Estimates for ideal, clean interfaces

Task: estimate the ML-predicted r2SCAN+rVV10 result for monoclinic ZrTe3(001) deposited on rhombohedral RbTmS2(10-14) (remark: this method failed a lab check: work of separation).
Answer: interface separation energy 0.4 J/m^2

Q: What does ML-predicted r2SCAN+rVV10 give for tetragonal Co2B(211) deposited on hexagonal Nb2AlC(0001)?
A: The interface separation energy is 5.5 J/m^2.

Q: What does ML-predicted r2SCAN+rVV10 give for hexagonal V2AlC(0001) deposited on tetragonal CoGa3(111)?
A: The interface separation energy is 4.1 J/m^2.

Task: estimate the ML-predicted r2SCAN+rVV10 result for hexagonal WN(10-10) deposited on orthorhombic FeAl3Si2(001).
Answer: interface separation energy 2 J/m^2

Task: estimate the ML-predicted r2SCAN+rVV10 result for hexagonal ZnO(10-10) deposited on tetragonal Ba2OTe(001).
Answer: interface separation energy 1.1 J/m^2

Task: estimate the ML-predicted r2SCAN+rVV10 result for cubic ScS(100) deposited on tetragonal AlGaAs2(100) [zincblende (110)] (remark: this method failed a lab check: work of separation).
Answer: interface separation energy 0.7 J/m^2

Q: What does ML-predicted r2SCAN+rVV10 give for Fm-3m CaF2(110) on Pm-3m PbTiO3(110)?
A: The interface separation energy is 1.2 J/m^2.

Q: What does ML-predicted r2SCAN+rVV10 give for α-Ti3AlC2(0001) deposited on cubic MgS(100) (remark: this method failed a lab check: work of separation)?
A: The interface separation energy is 2 J/m^2.

Task: estimate the ML-predicted r2SCAN+rVV10 result for rhombohedral InSe(0001) deposited on cubic ZrO2(110).
Answer: interface separation energy 0.5 J/m^2

Q: What does ML-predicted r2SCAN+rVV10 give for Cu(001)/PdSi(111) (remark: this method has passed no lab check, and failed one on pairs that react)?
A: The work of interfacial separation per unit area is 2.8 J/m^2.

Task: estimate the ML-predicted r2SCAN+rVV10 result for orthorhombic YGe3(001) deposited on 1T-PdTe2(0001).
Answer: interface separation energy 1.2 J/m^2

Task: estimate the ML-predicted r2SCAN+rVV10 result for orthorhombic Pd3S(001) deposited on orthorhombic Y3Ge5(010).
Answer: interface separation energy 3 J/m^2

Q: What does ML-predicted r2SCAN+rVV10 give for orthorhombic MoP2(021) deposited on hexagonal Mg(0001)?
A: The interface separation energy is 1.9 J/m^2.

Task: estimate the ML-predicted r2SCAN+rVV10 result for fcc Pb(100) deposited on rhombohedral Ti8C5(01-12).
Answer: interface separation energy 1.8 J/m^2

Q: What does ML-predicted r2SCAN+rVV10 give for γ-Sr2GeSe4(100) deposited on c-BN(110)?
A: The interface separation energy is 0.4 J/m^2.

Q: What does ML-predicted r2SCAN+rVV10 give for Fm-3m Rh(100) on Cmcm ZrGe2(001)?
A: The interface separation energy is 4.3 J/m^2.

Q: What does ML-predicted r2SCAN+rVV10 give for bcc W(111) deposited on hexagonal Ru7B3(0001)?
A: The interface separation energy is 5.4 J/m^2.

Q: What does ML-predicted r2SCAN+rVV10 give for trigonal Er2O2Se(0001) deposited on monoclinic ZnWO4(110)?
A: The interface separation energy is 1.5 J/m^2.

Q: What does ML-predicted r2SCAN+rVV10 give for δ-Ni2Si(101) deposited on cubic Li2Se(111) (remark: this method failed a lab check: work of separation)?
A: The interface separation energy is 0.9 J/m^2.

Task: estimate the ML-predicted r2SCAN+rVV10 result for monoclinic Nb2Se(100) deposited on tetragonal Cr5B3(101).
Answer: interface separation energy 3.5 J/m^2

Task: estimate the ML-predicted r2SCAN+rVV10 result for cubic ZrMo2(110) deposited on perovskite NdRhO3(100) (remark: this method failed a lab check: work of separation).
Answer: interface separation energy 5.1 J/m^2

Task: estimate the ML-predicted r2SCAN+rVV10 result for CsCl-type SmRh(110) deposited on hexagonal BaAgP(0001) (remark: this method failed a lab check: work of separation).
Answer: interface separation energy 1 J/m^2

Q: What does ML-predicted r2SCAN+rVV10 give for Pnma Pt2Ge3(100) on P63/mmc YSF(0001) (remark: this method failed a lab check: work of separation)?
A: The interface separation energy is 0.6 J/m^2.

Q: What does ML-predicted r2SCAN+rVV10 give for fcc Al(111) deposited on cubic TiC(100)?
A: The interface separation energy is 2.1 J/m^2.

Task: estimate the ML-predicted r2SCAN+rVV10 result for hexagonal LaCu2(10-10) deposited on hexagonal ZnS(10-10) [4H polytype] (remark: this method failed a lab check: work of separation).
Answer: interface separation energy 1.6 J/m^2

Q: What does ML-predicted r2SCAN+rVV10 give for Pm-3m NiAl(111) on Fm-3m Cs2TeBr6(111) (remark: this method failed a lab check: work of separation)?
A: The interface separation energy is 0.9 J/m^2.

Q: What does ML-predicted r2SCAN+rVV10 give for CoAl(110)/rutile-type GeO2(110) (remark: this method failed a lab check: a work of adhesion's change between two substrates)?
A: The work of interfacial separation per unit area is 1.8 J/m^2.

Q: What does ML-predicted r2SCAN+rVV10 give for rhombohedral KSmS2(0001) deposited on tetragonal BaSe3(100)?
A: The interface separation energy is 0.4 J/m^2.

Q: What does ML-predicted r2SCAN+rVV10 give for hexagonal Ti2GaC(0001) deposited on C15 HfMo2(111)?
A: The interface separation energy is 5.5 J/m^2.

Q: What does ML-predicted r2SCAN+rVV10 give for rhombohedral KLaO2(0001) deposited on hexagonal MoS2(0001)?
A: The interface separation energy is 0.3 J/m^2.

Task: estimate the ML-predicted r2SCAN+rVV10 result for Pnma YFeO3(100) on Fm-3m CeO2(110).
Answer: interface separation energy 1.7 J/m^2

Task: estimate the ML-predicted r2SCAN+rVV10 result for cubic ScPt(110) deposited on trigonal CaMg2Bi2(0001) (remark: this method failed a lab check: work of separation).
Answer: interface separation energy 1.4 J/m^2